crystal  space group  system  theory  remark  ionization potential [eV]
(114) TiCrF₆ surface  No. 139  from the bulk band edges  ML-HSE06 hybrid DFT  -  6.4
CsNa2Cu3As2  R-3m  (21-31) surface, from the bulk band edges  ML-HSE06 hybrid DFT  -  3.3
(110) Be₇HgTe₈ surface  No. 111  from the bulk band edges  ML-r²SCAN+rVV10  -  5.1
(010) InSr₃As₃ surface  No. 64  from the bulk band edges  ML-HSE06 hybrid DFT  -  3.4
(010) Mg₂RbO₄ surface  No. 14  from the bulk band edges  ML-r²SCAN+U  -  4.6
(110) LiSiAs₆ surface  No. 64  from the bulk band edges  ML-r2SCAN meta-GGA  -  4.8
(10-2) C₈H₄KNO₂ surface  No. 14  from the bulk band edges  ML-r²SCAN+rVV10  -  5.1
(110) RaSi₆ON₈ surface  No. 44  from the bulk band edges  ML-HSE06 hybrid DFT  -  5.8
(11-20) CdS surface  No. 160  from the bulk band edges  ML-HSE06 hybrid DFT  -  6.7
NiSb3O6  P-1  (001) surface, from the bulk band edges  ML-r²SCAN+U+rVV10  -  5.3
(121) InCrTb₆Ge₆O₂₄ surface  No. 62  from the bulk band edges  ML-r²SCAN+U  4f levels left out  6.6
(10-11) ordered Rb₀.₅Na₀.₅YO₂ surface  No. 194  from the bulk band edges  ML-r2SCAN meta-GGA  -  3.8
(11-20) KCaZn₂B₂O₆F surface  No. 163  from the bulk band edges  ML-HSE06 hybrid DFT  -  7.7
TiSnO4  I41/amd  (101) surface, from the bulk band edges  ML-r2SCAN meta-GGA  -  7.4
(11-1) TaURbS₆ surface  No. 3  from the bulk band edges  ML-HSE06 hybrid DFT  -  6.3
(131) Mg₅CuO₆ surface  No. 12  from the bulk band edges  ML-r2SCAN meta-GGA  -  4.2
MgZnAl4O8  Pmma  (211) surface, from the bulk band edges  ML-r2SCAN meta-GGA  -  6.9
SnWS4  Pnna  (101) surface, from the bulk band edges  ML-r2SCAN meta-GGA  -  5.3
(012) Mg₃TiO₈B₂ surface  No. 11  from the bulk band edges  ML-r2SCAN meta-GGA  -  7.0
(114) In₃AgSb₂Te₂ surface  No. 115  from the bulk band edges  ML-r²SCAN+rVV10  -  4.8
(001) CrAgO₂ surface  No. 13  from the bulk band edges  ML-r²SCAN+U  -  4.5
(11-1) HfAl₄S₈ surface  No. 10  from the bulk band edges  ML-r2SCAN meta-GGA  -  6.6
(211) AuSr₈As₅ surface  No. 82  from the bulk band edges  ML-HSE06 hybrid DFT  -  3.5
Na2CdCTe4  I-42m  (100) surface, from the bulk band edges  ML-r²SCAN+rVV10  -  5.2
(010) C₆H₄Cl₃RbN₂O₃ surface  No. 11  from the bulk band edges  ML-HSE06 hybrid DFT  -  6.4
Sb2CoTiO6  R-3  (10-11) surface, from the bulk band edges  ML-r²SCAN+U  -  5.7
C4H6O2S4  P-1  (001) surface, from the bulk band edges  ML-HSE06 hybrid DFT  -  5.9
Ba3Ca4O7  Immm  (001) surface, from the bulk band edges  ML-r2SCAN meta-GGA  -  3.0
(10-2) SeO₃ surface  No. 14  from the bulk band edges  ML-r2SCAN meta-GGA  -  9.7
(001) K₂PbZnN₆O₁₂ surface  No. 15  from the bulk band edges  ML-r²SCAN+U  -  6.0
CdMgSe2  I-42d  (110) surface, from the bulk band edges  ML-HSE06 hybrid DFT  -  6.6
(001) Ti₄La₂Se₁₁ surface  No. 15  from the bulk band edges  ML-r2SCAN meta-GGA  -  5.4